Formula & Symmetry & Case & Functional & Remark & Result \\
\hline
Ti4MnPd2Ru & P-3m1, #164 & - & ML-r²SCAN & - & average linear thermal expansivity at T = 300 K 9.5 ×10⁻⁶ K⁻¹ \\
interface of Ga0.6875In0.3125As with CdS0.625Se0.3125Te0.0625, strained to InAs (001) & - & - & ML-HSE06 + SOC & this method failed a lab check & hole barrier from In0.3125Ga0.6875As into CdS0.625Se0.3125Te0.0625 1.02 eV \\
BiHP4O12 & P-1 & - & ML-HSE06 & - & electronic dielectric constant 2.75 \\
melt-quenched amorphous Al21.7Ta9.4La5.1O63.8 & - & - & ML-r²SCAN+rVV10 & a learned potential made the glass & formation energy E_f -3.26 eV per atom \\
Y2Zr2O7 & Pm, #6 & S on the Y site & an ML model of the study of a defect (r²SCAN, against HSE06's band edges) & further charges may be stable & defect formation energy (DFE) with EF at the center of the band gap, under defect-favoring growth conditions 2.26 eV \\
AgAlS2(101)/SrHfO3(010) stack, fit 2 & - & - & ML-r²SCAN+rVV10 & this method failed a lab check & interfacial work of separation 1.39 J/m2 \\
P63/mmc Zr2InN(0001) on P63/mmc MoTe2(0001) & - & - & ML-r²SCAN+rVV10 & this method failed a lab check & interfacial work of separation 1.72 J/m2 \\
Al(111)/MgCO3(10−14) (calcite type) & - & - & ML-r²SCAN+rVV10 with HSE06 band edges & - & Schottky barrier Φn 2.08 eV \\
CoAl/α-Ga2O3(0001) Schottky junction & - & - & ML-r²SCAN & - & interface energy -1.75 J/m2 \\
Co3Pb on a-HfO2 & - & - & ML-r²SCAN & a learned potential made the glass; this method failed a lab check & eWF 4.28 eV \\
BaFe4As12 & P21/c, #14 & - & ML-r²SCAN+rVV10 & - & bulk modulus B0 110 GPa \\
MnSr5V2O12 & Pn-3 & (100) surface & ML-r²SCAN & - & surface energy σ 1.01 J/m2 \\